Machine-learning estimates, not calculations

- monoclinic ZrO2 (P21/c), Lu on Zr's site next to N on O's site: ML-HSE (remark: shallow levels aren't counted) transition level above valence band (+1/-2) 2.12 eV
- 3C-SiC (F-43m), Au on Si's site next to Be on C's site: ML-estimated HSE (remark: shallow levels aren't counted) transition level above valence band (0/-1) 0.95 eV